Approximate values from a learned model for materials that may not exist (not calculations):

Crystal & Symmetry & System & Theory & Remark & Valence band maximum below the vacuum level [eV] \\
\hline
Dy3BiS6 & R-3 & (0001) slab & ML-r²SCAN+rVV10 & 4f levels left out & 5.39 \\
SrPdIrO6 & P-31c & (10-10) slab & ML-DFT (r2SCAN) & - & 5.58 \\
Sr3ZnSb2O9 & P-3m1 & (01-12) slab & ML-DFT (r2SCAN) & - & 5.91 \\
SmLu3ZnMo2O11 & P-1 & (10-1) surface & ML-r²SCAN+D4 & 4f levels left out & 4.01 \\